Estimates for ideal, clean interfaces

the HfSe2(0001)/cubic GaN(111)A interface was studied in ML-predicted r²SCAN+rVV10, where its work of separation W_sep equals 1.19 J m⁻².
Within ML-predicted r²SCAN+rVV10, I4/mmm ZrAl3(001) on Im-3m V(100) is found to have a work of separation W_sep of 3.73 J m⁻².
Within ML-predicted r²SCAN+rVV10, the CoSn2(101)/V3B2(110) interface is found to have a work of separation W_sep of 3.66 J m⁻².
the IrSi(101)/Ru(0001) interface was studied in ML-predicted r²SCAN+rVV10, where its work of separation W_sep equals 4.33 J m⁻².
the NbIr(100)/In6S7(100) interface was studied in ML-predicted r²SCAN+rVV10 (remark: this method failed a lab check: work of separation), where its work of separation W_sep equals 2.8 J m⁻².
Within ML-predicted r²SCAN+rVV10, Cmc21 MoP2(111) on P63/mmc TiSe(10-10) is found to have a work of separation W_sep of 1.24 J m⁻².
Within ML-predicted r²SCAN+rVV10, the AlInN2(010) [wurtzite (10-10)]/PtS(110) interface is found to have a work of separation W_sep of 1.46 J m⁻².
the TaB2(10-11)/BaO2(001) interface was studied in ML-predicted r²SCAN+rVV10 (remark: this method failed a lab check: work of separation), where its work of separation W_sep equals 0.74 J m⁻².